Input parameters for CaLi4SeO6: ML-estimated transverse acoustic velocity = 3555 m/s